# Learned estimates of DFT results

We ran ML-r2SCAN+rVV10 on a neutral Sb vacancy in Sr6B8Sb4As13 (P4/nmm) (Sb-rich) and found that its E_form is 0.72 eV. We ran ML-r2SCAN meta-GGA on a neutral Mn vacancy in Mn2Pt5Ga (Pbam) (Mn-rich) and found that its E_form is 2.37 eV. When a neutral Ti vacancy in TiTaB2 (R-3m) (Ti-rich) is calculated with ML-r2SCAN meta-GGA, the E_form is 4.86 eV. We ran ML-r2SCAN meta-GGA on a neutral Y vacancy in Y4TiN4 (I4/m) (Y-rich) and found that its E_form is 3.70 eV. When V_N^{×} in Zr3MoN4 (I-43m) (N-rich chemical potentials) is calculated with ML-r2SCAN meta-GGA, the E_form is 1.83 eV. When V_Cu^{×} in LaCu3Ti4O12 (Im-3) (Cu-rich chemical potentials) is calculated with ML-r2SCAN+U, the E_form is 0.41 eV. We ran ML-r2SCAN meta-GGA on V_N^{×} in YMn2AlZr2N6 (Cm) (N-rich chemical potentials) and found that its E_form is 2.62 eV. When a neutral Te vacancy in GeAs4Te7 (P-3m1) (Te-rich) is calculated with ML-r2SCAN+D4, the E_form is 1.02 eV. When V_Fe^{×} in La7Fe14Co7MoPd5 (P3m1) (Fe-rich chemical potentials) is calculated with ML-r2SCAN meta-GGA, the E_form is 0.94 eV. When a neutral Zn vacancy in V6W3Zn (P4/mmm) (Zn-rich) is calculated with ML-r2SCAN meta-GGA, the E_form is 2.56 eV. When V_Pd^{×} in Gd2Ti6Sb2As2Pd (P-62m) (Pd-rich chemical potentials) is calculated with ML-r2SCAN meta-GGA, the E_form is 2.20 eV. We ran ML-r2SCAN meta-GGA on a neutral Co vacancy in VMnFe5Co (C2/m) (Co-rich) and found that its E_form is 2.29 eV. We ran ML-r2SCAN+rVV10 on V_N^{×} in ordered Sc0.25Al0.75N (Cm) (N-rich chemical potentials) and found that its E_form is 5.11 eV. When V_Se^{×} in PbSi4Te4Se (R3m) (Se-rich chemical potentials) is calculated with ML-r2SCAN+rVV10, the E_form is 2.29 eV. We ran ML-r2SCAN+U on a neutral O vacancy in RaLaCuVO6 (P2/c) (O-rich) and found that its E_form is 2.48 eV. We ran ML-r2SCAN meta-GGA on V_O^{×} in Sr5Y3Ru4Ta4O24 (P1) (O-rich chemical potentials) and found that its E_form is 4.85 eV. We ran ML-r2SCAN+rVV10 on a neutral Te vacancy in BaSnTe2 (P21/c) (Te-rich) and found that its E_form is 2.32 eV. When V_O^{×} in MgGaCrO4 (Imma) (O-rich chemical potentials) is calculated with ML-r2SCAN meta-GGA, the E_form is 5.54 eV. When a neutral O vacancy in BaTiO3 (P-1) (O-rich) is calculated with ML-HSE06 hybrid DFT, the E_form is 5.88 eV. We ran ML-r2SCAN meta-GGA on a neutral O vacancy in O2MnIr3Ge4 (P-4m2) (O-rich) and found that its E_form is 2.67 eV. We ran ML-r2SCAN meta-GGA on V_Rh^{×} in Rh2Al3 (I4/mmm) (Rh-rich chemical potentials) and found that its E_form is 2.17 eV. When a neutral Ge vacancy in RuGe4P4 (P1) (Ge-rich) is calculated with ML-r2SCAN meta-GGA, the E_form is 2.58 eV. When V_Ga^{×} in BeGa4Te3 (P-43m) (Ga-rich chemical potentials) is calculated with ML-r2SCAN+rVV10, the E_form is 0.46 eV. We ran ML-r2SCAN meta-GGA on V_Mo^{×} in Mo5In3 (I4/mcm) (Mo-rich chemical potentials) and found that its E_form is 0.76 eV. We ran ML-r2SCAN meta-GGA on V_O^{×} in Mn2ScO5 (Cmcm) (O-rich chemical potentials) and found that its E_form is 2.80 eV. When a neutral Pb vacancy in LaPb3 (Amm2) (Pb-rich) is calculated with ML-r2SCAN meta-GGA, the E_form is 0.68 eV. We ran ML-r2SCAN meta-GGA on V_O^{×} in CaNi9O10 (P-1) (O-rich chemical potentials) and found that its E_form is 4.18 eV. We ran ML-r2SCAN meta-GGA on a neutral Ga vacancy in Cs2Ga8CuAu7 (P4/mmm) (Ga-rich) and found that its E_form is 0.72 eV. When V_O^{×} in ScSiO3 (P21/c) (O-rich chemical potentials) is calculated with ML-r2SCAN meta-GGA, the E_form is 5.84 eV. When V_O^{×} in Cd2ZnO3 (Cc) (O-rich chemical potentials) is calculated with ML-r2SCAN+rVV10, the E_form is 2.64 eV. When V_O^{×} in SrPb3O4 (P-62c) (O-rich chemical potentials) is calculated with ML-r2SCAN+rVV10, the E_form is 3.56 eV. When V_Tm^{×} in TmCuSe2 (P21/c) (Tm-rich chemical potentials) is calculated with ML-r2SCAN meta-GGA, the E_form is 6.15 eV.